Machine-learning estimates, not calculations

When hexagonal CuScO₂(101̄0) with a cubic Yb(111) overlayer is calculated with surrogate r2SCAN+rVV10 (remark: this method failed a lab check: work of separation), the work of separation is 1.32 J/m².
We ran surrogate r2SCAN+rVV10 on cubic CaS(100) with a fcc Co(100) overlayer (remark: this method failed a lab check: work of separation) and found that its work of separation is 1.15 J/m².
We ran surrogate r2SCAN+rVV10 on hexagonal Tm(0001) with a monoclinic TaSb₂(201̄) overlayer and found that its work of separation is 2.68 J/m².
When rhombohedral SrNiF₆(112̄0) with a tetragonal NbP(001) overlayer is calculated with surrogate r2SCAN+rVV10 (remark: this method failed a lab check: work of separation), the work of separation is 5.28 J/m².
When Ccce AuSn4(010) on P-6m2 NbN(10-10) is calculated with surrogate r2SCAN+rVV10, the work of separation is 1.18 J/m².
When cubic ScPd₃(100) with a cubic LaSe(100) overlayer is calculated with surrogate r2SCAN+rVV10, the work of separation is 2.46 J/m².
When hexagonal TaB₂(0001) with an A15 Nb₃Au(100) overlayer is calculated with surrogate r2SCAN+rVV10, the work of separation is 4.95 J/m².
When cubic SrTl(111) with a trigonal Co₂AlSi₂(011̄1) overlayer is calculated with surrogate r2SCAN+rVV10, the work of separation is 1.7 J/m².
We ran surrogate r2SCAN+rVV10 on hexagonal Mg(101̄1) with a cubic Mo₃Ge(100) overlayer and found that its work of separation is 2.54 J/m².
When cubic YB₆(110) with a cubic V₃Sb(110) overlayer is calculated with surrogate r2SCAN+rVV10, the work of separation is 5.51 J/m².
When orthorhombic ZnGeN₂(010) with an orthorhombic MgGeN₂(010) overlayer is calculated with surrogate r2SCAN+rVV10, the work of separation is 4.33 J/m².
When P63/mmc ZrNi3(10-11) on C2/m Ni3Sn4(100) is calculated with surrogate r2SCAN+rVV10, the work of separation is 3.68 J/m².
We ran surrogate r2SCAN+rVV10 on I4/mmm WSi2(001) on Pa-3 PtP2(100) (remark: this method failed a lab check: work of separation) and found that its work of separation is 2.42 J/m².
When orthorhombic Na₂PtO₂(010) with a CsCl-type YbIn(110) overlayer is calculated with surrogate r2SCAN+rVV10 (remark: this method failed a lab check: work of separation), the work of separation is 1.34 J/m².
We ran surrogate r2SCAN+rVV10 on the Sc(0001)/rock salt-structured NbC(110) interface (remark: this method has passed no lab check, and failed one on pairs that react) and found that its work of separation is 4.69 J/m².
We ran surrogate r2SCAN+rVV10 on tetragonal BiOI(001) with a tetragonal Sn(110) overlayer (remark: this method failed a lab check: work of separation) and found that its work of separation is 0.33 J/m².
We ran surrogate r2SCAN+rVV10 on R-3m PtCoO2(01-12) on Pm-3n Mo3Ga(110) and found that its work of separation is 3.24 J/m².
We ran surrogate r2SCAN+rVV10 on rhombohedral CdCN₂(011̄2) with a tetragonal BaTiO₃(100) overlayer and found that its work of separation is 0.67 J/m².
When zircon-type ZrSiO₄(110) with a trirutile MgTa₂O₆(100) overlayer is calculated with surrogate r2SCAN+rVV10, the work of separation is 2.32 J/m².
When trigonal BaMg₂Sb₂(0001) with a monoclinic TiO(001) overlayer is calculated with surrogate r2SCAN+rVV10 (remark: this method failed a lab check: work of separation), the work of separation is 1.2 J/m².
We ran surrogate r2SCAN+rVV10 on Fm-3m Ni(100) on Pnnm In4Se3(010) (remark: this method failed a lab check: work of separation) and found that its work of separation is 1.79 J/m².
We ran surrogate r2SCAN+rVV10 on I4/mcm CuAl2(101) on Fm-3m VN(100) and found that its work of separation is 1.58 J/m².
When L12 NbRh₃(111) with a cubic Pd₃Sn(111) overlayer is calculated with surrogate r2SCAN+rVV10, the work of separation is 4.23 J/m².
When tetragonal Nd₂O₂Te(103) with a hexagonal Co(101̄0) overlayer is calculated with surrogate r2SCAN+rVV10 (remark: this method failed a lab check: work of separation), the work of separation is 1.63 J/m².